Surrogate-model predictions

At the ML-r2SCAN level, B in interstitial configuration, q = -1 in HfO2 (monoclinic) shows a rate-limiting migration barrier of 1.75 eV.
At the estimated r2SCAN level, interstitial Y atoms with charge +1 in BN (hexagonal) shows a migration enthalpy of 0.32 eV.
According to estimated HSE06, a nearest-neighbor pair of substitutional W on the In sublattice and a F atom occupying a P site in ZB InP has a Fermi-level-dependent binding energy at the conduction band's bottom of 1.12 eV.
At the ML-predicted HSE06 level, the Ta-on-Ge substitution next to an interstitial Li atom in rutile GeO2 shows a charge-neutral pair binding energy of -0.28 eV.
According to estimated HSE06, an extra Ni atom between lattice sites paired with the K interstitial at nearest-neighbour distance in zinc-blende SiGe (F-43m) (an ordered alloy) has a binding energy (positive if they attract) (Fermi level at mid-gap) of 0.11 eV.
According to ML-estimated HSE06, Ta substituting for Sn as a nearest neighbour of substitutional Mo on the Sn site in litharge-type SnO has a binding energy for Mo_Sn(0) + Ta_Sn(+1) → Mo_Sn–Ta_Sn(+1) of 0.14 eV.
At the surrogate HSE06 level, the Li-on-Al substitution paired with one C atom in place of a host Al atom at nearest-neighbour distance in α-Al2O3 (remark: shallow levels aren't counted) shows a -5/-7 thermodynamic level (from VBM) of 7.91 eV.
According to ML-estimated r2SCAN, Si migration by the interstitial mechanism in WSe2 (P63/mmc) (bulk 2H, charge 0) has an activation energy for migration of 1.06 eV.
At the estimated r2SCAN level, Fe migration by the interstitial mechanism in ZnTe (F-43m) (zinc-blende, charge +2) shows a migration barrier of 0.55 eV.
According to ML-estimated HSE06, S on O's site next to Zr on In's site in bixbyite In2O3 (remark: shallow levels aren't counted) has a +5/+3 thermodynamic level (from VBM) of 0.56 eV.
At the ML-HSE06 level, a single Sc atom replacing Ga and Ni occupying one Ga site side by side in zinc-blende GaP (F-43m) (remark: shallow levels aren't counted) shows a 0/-1 level below the conduction band minimum of 1.87 eV.
According to ML-predicted HSE06, Zn substituting for Ge paired with a single Ga atom replacing Ge at nearest-neighbour distance in diamond-cubic Ge has an energy released by the reaction Ga_Ge(-1) + Zn_Ge(-2) → Ga_Ge–Zn_Ge(-3) of -0.88 eV.
At the ML-HSE06 level, the nearest-neighbour pair of the Y vacancy and the Ga_Y substitutional defect in bixbyite Y2O3 (remark: shallow levels aren't counted) shows a transition level for 0/-1 relative to the VBM of 1.92 eV.
According to estimated r2SCAN, mobile interstitial Pd [0] in ZrO2 (P42/nmc) (tetragonal) has a kinetic barrier to long-range diffusion of 1.23 eV.
According to surrogate HSE06, a complex of the Ru-on-Si substitution and one P atom in place of a host C atom at nearest-neighbour separation in 4H-SiC has a binding energy for all-neutral constituents of 2.06 eV.
At the surrogate HSE06 level, a complex of substitutional Pd on the Si site and F at an interstitial site at nearest-neighbour separation in Si-I shows a charge-conserving binding energy for Pd_Si(0) + F_i(+1) → Pd_Si–F_i(+1) of 0.81 eV.
According to ML-HSE06, a nearest-neighbor pair of an extra, interstitial Be atom and Cu replacing a Zn atom in wurtzite ZnO (remark: shallow levels aren't counted) has a ε(+2/+1) measured down from the conduction band edge of 1.22 eV.
At the surrogate HSE06 level, a nearest-neighbor pair of interstitial cobalt and selenium on the oxygen site in rutile TiO2 shows an energy released by the reaction Se_O(+2) + Co_i(+3) → Se_O–Co_i(+5) of 0.09 eV.
At the ML-HSE06 level, the nearest-neighbour configuration of the Na_La substitutional defect and N on the O sublattice in hexagonal La2O3 shows an energy released by the reaction N_O(+5) + Na_La(0) → N_O–Na_La(+5) of 2.32 eV.
At the ML-predicted HSE06 level, an extra, interstitial O atom beside a Ga vacancy in InGaZnO4 (P2/m) (an ordered alloy) (remark: shallow levels aren't counted) shows a thermodynamic +2/+1 level above the valence band of 0.5 eV.
According to ML-HSE06, Lu on the Hf sublattice in the first coordination shell of Ta on the Hf sublattice in HfZrO4 (Pc) (an ordered alloy) has a reaction energy gain for Lu_Hf(-1) + Ta_Hf(0) → Lu_Hf–Ta_Hf(-1) of 0.05 eV.
At the estimated r2SCAN level, H(i) in charge state -1 in BAs (zinc-blende) shows an energy barrier for diffusion (excluding formation) of 1.1 eV.
According to ML-HSE06, interstitial Be beside an extra, interstitial Be atom in wurtzite GaN has a stabilization energy of the pair in Be_i(+2) + Be_i(+2) → Be_i–Be_i(+4) of -1.53 eV.
At the surrogate HSE06 level, a vacancy on the N site beside As in place of one N atom in wurtzite AlN shows a binding energy, neutral complex from neutral partners of 0.94 eV.